Estimates from a network trained on simulations for real and hypothetical materials (not calculations):

formula & space group & system & theory & remark & result \\
\hline
BaMg$_{2}$P$_{2}$ & #164 & lanthanum incorporated on the barium sublattice ($\mathrm{La_{Ba}}$), at the chemical potential limit most favorable to the defect & ML-r²SCAN+rVV10 with HSE06 band edges & further charges may be stable & formation energy with the Fermi level at midgap -0.55 eV \\
a-Ge$_{0.33}$Si$_{0.2}$Se$_{0.47}$ & - & - & ML-r²SCAN+D3 & a learned potential made the glass & ΔE$_{f}$ -0.13 eV atom⁻¹ \\
AlSi$_{3}$ on a-ZrO$_{2}$ & - & - & ML-DFT (r2SCAN) & a learned potential made the glass; this method failed a lab check & EWF 3.67 eV \\
K2PdF6 & P63mc & - & ML-r²SCAN+U & - & estimated electronic band gap 3.00 eV \\
Nd3O4 & I-43d & (100) surface & ML-DFT (r2SCAN) & - & surface formation energy 0.81 J m-2 \\
Au & #225 & dilute Bi solute & ML-DFT (r2SCAN) & - & solution energy E$_{sol}$ (elemental solute reference) 0.75 eV \\
NaSbO$_{3}$–CaHf$_{0.25}$Sn$_{0.75}$O$_{3}$ heterointerface grown on PrScO$_{3}$(001) & - & - & an ML model of a dielectric-dependent hybrid+SOC & this method failed a lab check & valence band offset (NaSbO$_{3}$ relative to CaHf$_{0.25}$Sn$_{0.75}$O$_{3}$) 0.10 eV \\
CuZn(110) deposited on ZrO$_{2}$(210) (polar orthorhombic hafnia type) & - & - & ML-r²SCAN+rVV10 & this method failed a lab check & ideal work of separation 1.03 J m-2 \\
SrB$_{4}$O$_{7}$ & #40 & (100) face & ML-r²SCAN+rVV10 & - & IP 5.87 eV \\
a-B$_{0.36}$Mg$_{0.3}$Ta$_{0.18}$Si$_{0.16}$O$_{1.61}$ & - & - & ML-r²SCAN+rVV10 & a learned potential made the glass & energy of formation -2.84 eV atom⁻¹ \\
In3Hf on amorphous HfO2 & - & - & ML-DFT (r2SCAN) & a learned potential made the glass & unrelaxed W$_{ad}$ 0.95 J m-2 \\
P6322 Ni3N(0001) on F-43m ZnSe(110) & - & - & ML-r²SCAN+rVV10 with HSE06 band edges & this method failed a lab check & n-SBH 0.52 eV \\
NaErMo$_{2}$O$_{8}$ & #82 & - & ML-hybrid DFT (HSE06) & - & high-frequency dielectric constant ε$_{∞}$ 3.83 \\
ZnSrHf$_{2}$O$_{6}$ & #146 & - & ML-DFT (r2SCAN) & - & K$_{0}$ 156 GPa \\
LuRh3 & Cmcm & - & ML-DFT (r2SCAN) & - & K$_{0}$ 187 GPa \\
CrPd$_{14}$Ga & #123 & - & ML-DFT (r2SCAN) & - & enthalpy of formation -0.16 eV atom⁻¹ \\
LaScO$_{3}$–K$_{0.5}$Ag$_{0.5}$TaO$_{3}$ heterointerface grown on BaTiO$_{3}$(001) & - & - & an ML model of a dielectric-dependent hybrid+SOC & this method failed a lab check & valence band offset (LaScO$_{3}$ relative to K$_{0.5}$Ag$_{0.5}$TaO$_{3}$) -0.20 eV \\
a-Sb$_{0.17}$Se$_{0.21}$S$_{0.62}$ & - & - & ML-DFT (r2SCAN) & a learned potential made the glass & dielectric constant κ (static) 10.5 \\
W$_{7}$Tc$_{5}$Sc$_{2}$Si$_{22}$ & #123 & - & ML-DFT (r2SCAN) & - & estimated electronic band gap 0.00 eV \\
In$_{0.3125}$Al$_{0.375}$Ga$_{0.3125}$As$_{0.25}$Sb$_{0.75}$–In$_{0.125}$Ga$_{0.875}$Sb heterointerface grown on In$_{0.625}$Ga$_{0.375}$As$_{0.5}$Sb$_{0.5}$(001) & - & - & ML-HSE06+SOC & this method failed a lab check & valence band offset (In$_{0.3125}$Al$_{0.375}$Ga$_{0.3125}$As$_{0.25}$Sb$_{0.75}$ relative to In$_{0.125}$Ga$_{0.875}$Sb) -0.28 eV \\
amorphous Sc33As23Se44 & - & - & ML-r²SCAN with HSE06's shift & a learned potential made the glass; this method failed a lab check & estimated optical gap E$_{opt}$ from Tauc extrapolation 1.91 eV \\
AlRhSe$_{3}$ & #62 & chlorine incorporated on the selenium sublattice ($\mathrm{Cl_{Se}}$) & ML-hybrid DFT (HSE06) & further charges may be stable & charge-state transition level (0/1-) referenced to the VBM 1.69 eV \\
body-centered tetragonal In & - & dilute Si solute & ML-DFT (r2SCAN) & - & solution energy E$_{sol}$ (elemental solute reference) 1.24 eV \\
In0.25Al0.1875Ga0.5625P/Ge on GaAs(001) & - & - & ML-HSE06+SOC & this method failed a lab check & conduction band offset (Ge relative to In$_{0.25}$Al$_{0.1875}$Ga$_{0.5625}$P) -0.16 eV \\